ML estimates for possibly hypothetical materials (not first-principles results).

Formula  Space group  Case  Method  Remark  Result
Cu2 K2 Mo1 O6  C2/m, No. 12  -  ML-r2SCAN+U  -  estimated band gap 1.75 eV
Ag1 Al5 S2 Se6  Fm-3m, No. 225  substitutional magnesium on the selenium site ($\mathrm{Mg_{Se}}$), Δμ at the growth limit of lowest defect ΔH$_f$  ML-r2SCAN+rVV10 with HSE06 band edges  further charges may be stable  formation energy with Fermi level in mid gap 2.17 eV
Be11Zn2Cd2S14  I-4m2  -  ML-r2SCANh  -  formation energy -1.07 eV per atom
amorphous Hf$_{0.55}$Al$_{0.45}$O$_x$N$_y$ (N/(N+O) = 0.35)  -  -  ML-r2SCAN+rVV10  a learned potential made the glass  density 7.39 g/cm³